Estimates, from a fitted model

ML-estimated enthalpy of formation [eV/atom]:
Fe₂Ba₃O₆ -2.48
SnCl₄ -1.07
Bi₄Re₂O₁₃ -1.50
TiC0.225Ir0.675 -0.88
Mn4.5Fe1.5N5.4 -0.37
CuLiS -0.90
Lu7KSe11 -1.99
PtSn₃ -0.39